# Output of a DFT surrogate for real and hypothetical materials

an ML model of a dielectric-dependent hybrid+SOC gives the CaSnO3–LaInO3 heterointerface, pseudomorphic on LSAT(001) (remark: this method failed a lab check) a conduction band lineup (LaInO3 measured from CaSnO3) of 0.75 eV.

ML-r2SCAN+U gives CaVF6 in C2/m an estimated band gap of 1.34 eV.

ML-r2SCAN+D3 gives amorphous Te0.65Ge0.25Se0.1 (remark: a learned potential made the glass) an estimated E_gap (excl. tail states) of 0.99 eV.

ML-r²SCAN predicts that RbHgAlS3 in P21/c has an estimated band gap of 2.71 eV.

an ML model of the study of adsorption in HSE06+D4 (starting from r2SCAN's structures) predicts that the NpAlNi4Ge3B(20-1) surface in P21/m has an adsorption energy of oxygen from HSE06 with the D4 dispersion correction of -1.34 eV.

ML-r2SCAN+rVV10 predicts that CsRbCuAs in P21/m has an incompressibility of 20.9 GPa.

ML-r²SCAN predicts that melt-quenched amorphous SiBiYON (26.6 at.% Si, 6.3 at.% Bi, 4.1 at.% Y, 51.7 at.% O and 11.3 at.% N) (remark: a learned potential made the glass) has an energy of formation per atom of -2.45 eV per atom.

ML-r²SCAN predicts that HfIr5Ga in P4/mmm has an incompressibility of 268 GPa.

ML-r²SCAN predicts that crystalline VWN2 on an amorphous Al2O3 substrate, with 2 interfacial O atoms per nm² (remark: a learned potential made the glass; this method failed a lab check) has an effective metal work function of 4.30 eV.

ML-r2SCAN+rVV10 predicts that amorphous Ge26Se58S16 (remark: a learned potential made the glass) has a ΔE_form of -0.16 eV per atom.

ML-r²SCAN gives VCo2Al4 in R-3m a G of 92 GPa.

ML-r²SCAN predicts that the (30-1) surface of Ni2Rh3Al9 in C2/c has a surface energy γ of 1.83 J/m2.

ML-r²SCAN gives a neutral Al monovacancy in Cu2Ag6Al in Fmmm (Al-rich) an energy of formation of 1.14 eV.

ML-r²SCAN gives Ba2SrV2O5N2 in Cmce a G of 40.9 GPa.

ML-r2SCAN+D3 predicts that amorphous S0.45Ge0.3As0.25 (remark: a learned potential made the glass) has an energy of formation per atom of -0.12 eV per atom.

ML-RPBE predicts that the BaPdSn(112) surface in Pnma has a hydrogen adsorption energy calculated with the RPBE functional of -0.24 eV.

ML-r²SCAN predicts that SrPdAl9 in P63/mmc has an estimated band gap of 0.00 eV.

ML-r²SCAN predicts that LiNaMgBr4 in P21/c has a r2SCAN electronic dielectric constant of 3.03.

ML-r2SCAN with HSE06's shift gives amorphous Sn44Lu36In20 oxide (remark: a learned potential made the glass; this method failed a lab check) an estimated Tauc gap energy E_T of 2.93 eV.

ML-r2SCAN+rVV10 gives amorphous Ta0.66Si0.19Hf0.15O2.33 (remark: a learned potential made the glass) a ΔE_form of -3.10 eV per atom.

ML-r²SCAN predicts that Ti3Rh3Se8 in R-3m has an unscreened plasma frequency of 1.65 eV.

ML-r2SCAN+U and HSE06 gives CaMgMnV2O8 in C2 a static relative permittivity of 11.1.

ML-r2SCAN+rVV10 gives a film of Pt(111) on V-ended VB2(0001) (aluminium diboride structure) (remark: this method failed a lab check) a work of separation W_sep of 5.94 J/m2.

ML-HSE06+SOC gives the GaAs–HgZnSe (6.25% Hg) heterointerface, pseudomorphic on InP(110) (remark: this method failed a lab check) a valence band lineup (GaAs measured from Hg0.0625Zn0.9375Se) of 0.85 eV.

ML-r2SCAN+rVV10 predicts that cubic Lu2O3(110)/orthorhombic Ba5Sb4(001) (remark: this method failed a lab check) has a work of separation W_sep of 0.95 J/m2.

ML-r²SCAN predicts that the CaZn3O4(001) surface in Cmcm has an ionization potential (IP) of 4.93 eV.

ML-r²SCAN gives Y8Cu7O19 in C2/c a hole effective mass m_h* of 6.1 m0.

ML-r²SCAN gives a dilute Au dopant in face-centered cubic metallic rhodium a ΔH_sol (elemental solute reference) of 0.79 eV.

ML-r2SCAN+rVV10 gives Cs2Rb3CuGe2 in R-3m an electron band mass of 0.45 m0.

ML-r2SCAN+rVV10 gives the SrZrBi2(10-17) surface in R-3m a vacuum work function of 3.44 eV.

ML-RPBE gives the Ca2NiIrZn(010) surface in Imm2 a nitrogen adsorption energy calculated with the RPBE functional of 0.14 eV.

ML-r2SCAN and HSE06 predicts that Cu2Sn3O8 in C2/m has a high-frequency dielectric constant of 3.91.